film of IrMo on a-SiO2 by ML-r²SCAN (remark: a learned potential made the glass) => unrelaxed work of separation 1.39 J/m²
solid solution of calcium in nickel at a temperature of 900 K by ML-r²SCAN => Gibbs energy of GB segregation -1.58 eV
orthorhombic LuSBr (Pmmn, orthorhombic), 300 K by ML-r2SCAN+rVV10 => lattice thermal conductivity κ_pure of isotopically pure material 4.3 W m⁻¹ K⁻¹
orthorhombic Au2O(SeO3)2 (Pba2, orthorhombic), N_{O} defect by ML-r2SCAN+rVV10 with HSE06 band edges (remark: further charges may be stable) => (+/0) donor level above the valence band 0.53 eV